Estimated by a model fitted to DFT

With estimated HSE, we obtain for the K_{i}–Ag_{B} center in cubic BAs [F-43m, cubic] a binding energy Eb for EF at the CBM (> 0 is attractive) of 1.38 eV.

Calculations on vacancy-mediated Si diffusion on the O sublattice in rutile TiO2 [P4_2/mnm, tetragonal] (charge state 0) with estimated HSE yield a migration barrier of 1.92 eV.

Calculations on Cu on Hf's site next to Si on Hf's site in HfSiO4 [I41/amd] with estimated HSE (remark: shallow levels aren't counted) yield a (2-/3-) level relative to the valence band maximum of 3.44 eV.

Calculations on migration of the Bi interstitial in monoclinic ZrO2 [P2_1/c, monoclinic] (charge state +1) with ML-HSE yield a migration barrier of 2.08 eV.

With ML-estimated HSE, we obtain for the Zn_{Al}–Sn_{Al} center in sapphire (Al2O3) (remark: shallow levels aren't counted) a (0/2-) level relative to the valence band maximum of 6.29 eV.

With ML-estimated r²SCAN, we obtain for Ni migration by the interstitial mechanism in HfO2 [P21/c] (monoclinic, charge +3) a migration barrier of 3.42 eV.

With estimated HSE, we obtain for the P_{Zn}–Na_{Zn} center in zinc-blende ZnS (remark: shallow levels aren't counted) a (0/2-) level relative to the valence band maximum of 2.75 eV.

With surrogate HSE, we obtain for the V_{C}–B_{C} center in C [Fd-3m, cubic] (remark: shallow levels aren't counted) a (+/0) level relative to the valence band maximum of 0.94 eV.

Calculations on As on O's site next to C on O's site in cubic Y2O3 [Ia-3] with surrogate HSE (remark: shallow levels aren't counted) yield a (+/0) level relative to the valence band maximum of 3.53 eV.

With ML-predicted HSE, we obtain for the Sn_{In}–S_{O} center in bixbyite In2O3 a binding energy Eb for S_{O}[4+] + Sn_{In}[+] ⇌ (S_{O}–Sn_{In})[5+] (> 0 is attractive) of -1.43 eV.

Calculations on Ta migration by the interstitial mechanism in GaAs [F-43m] (zinc-blende, charge +4) with ML-estimated r²SCAN yield a migration barrier of 1.96 eV.

Calculations on migration of the Ni interstitial in rhombohedral TaLiO3 [R3c, rhombohedral] (charge state +1) with ML-estimated HSE yield a migration barrier of 1.25 eV.

Calculations on Ta on Ga's site next to Zr on In's site in CuAu-I ordered InGaAs2 [P-4m2] (an ordered alloy) with ML-predicted HSE yield a binding energy Eb for Ta_{Ga}[0] + Zr_{In}[+] ⇌ (Ta_{Ga}–Zr_{In})[+] (> 0 is attractive) of 0.1 eV.

Calculations on P on Al's site next to Ta on Al's site in zinc-blende AlAs [F-43m] with ML-estimated HSE (remark: shallow levels aren't counted) yield a (2+/+) level relative to the valence band maximum of 1.03 eV.

Calculations on the V_{F}–O_{F} center in CaF2 [Fm-3m, cubic] with surrogate HSE yield a binding energy Eb for O_{F}[0] + V_{F}[+] ⇌ (O_{F}–V_{F})[+] (> 0 is attractive) of 0.21 eV.

Calculations on the Sn_{Zn}–P_{Te} center in cubic ZnTe with ML-HSE yield a binding energy Eb for P_{Te}[-] + Sn_{Zn}[2+] ⇌ (P_{Te}–Sn_{Zn})[+] (> 0 is attractive) of 0.95 eV.

Calculations on La on In's site next to interstitial H in zinc-blende InP [F-43m] with surrogate HSE yield a binding energy Eb for EF at the CBM (> 0 is attractive) of 0.25 eV.

Calculations on the Zn_{Ga}–Mo_{Ga} center in monoclinic Ga2O3 with estimated HSE (remark: shallow levels aren't counted) yield an acceptor ionization energy (0/-) of 3.6 eV.

With estimated HSE, we obtain for the V_{O}–Ba_{Si} center in α-quartz SiO2 (remark: shallow levels aren't counted) a (2+/+) level relative to the valence band maximum of 1.01 eV.

Calculations on S on Si's site next to Ti on C's site in 4H-SiC [P63mc] with ML-predicted HSE (remark: shallow levels aren't counted) yield an acceptor ionization energy (0/-) of 2.87 eV.

With ML-HSE, we obtain for the Pd_{Si}–Ni_{Si} center in Si-I a binding energy Eb for neutral defects (> 0 is attractive) of 1.29 eV.

Calculations on migration of the Hf interstitial in diamond-cubic Ge [Fd-3m, cubic] (charge state 0) with estimated r²SCAN yield a migration barrier of 1.75 eV.

With ML-HSE, we obtain for the Mn_{i}–C_{O} center in A-type La2O3 (remark: shallow levels aren't counted) a donor ionization energy (+/0) of 2.02 eV.

Calculations on the Zn_{i}–Al_{Zn} center in wurtzite ZnO with surrogate HSE (remark: shallow levels aren't counted) yield a (3+/+) level relative to the valence band maximum of 2.34 eV.

Calculations on Se on P's site next to interstitial Na in zinc-blende GaP [F-43m] with ML-HSE (remark: shallow levels aren't counted) yield a (2+/0) level relative to the valence band maximum of 2.09 eV.

With estimated HSE, we obtain for the Ga_{Zr}–Cd_{Zr} center in ZrHfO4 [Pc, monoclinic] (alloy in an ordered configuration) a binding energy Eb for neutral defects (> 0 is attractive) of 0.8 eV.

Calculations on Si on Al's site next to interstitial Cr in wurtzite AlN [P63mc] with ML-HSE yield a binding energy Eb for Si_{Al}[+] + Cr_{i}[3+] ⇌ (Si_{Al}–Cr_{i})[4+] (> 0 is attractive) of -1.67 eV.

With ML-predicted HSE, we obtain for Ge migration by the interstitial mechanism in SnO [P4/nmm] (tetragonal, charge -2) a migration barrier of 0.98 eV.

With ML-predicted r²SCAN, we obtain for migration of the Cr interstitial in wurtzite GaN [P6_3mc, hexagonal] (charge state +1) a migration barrier of 1.37 eV.

With surrogate HSE, we obtain for the Y_{Si}–Hf_{Si} center in beta-Si3N4 [P6_3/m, hexagonal] a binding energy Eb for neutral defects (> 0 is attractive) of 0.24 eV.

With ML-predicted HSE, we obtain for the H_{i}–S_{Sb} center in GaSb-I (remark: shallow levels aren't counted) a (2+/0) level relative to the valence band maximum of 0.11 eV.

Calculations on C on O's site next to F on O's site in cubic Sc2O3 [Ia-3] with ML-HSE yield a binding energy Eb for C_{O}[0] + F_{O}[+] ⇌ (C_{O}–F_{O})[+] (> 0 is attractive) of 0.22 eV.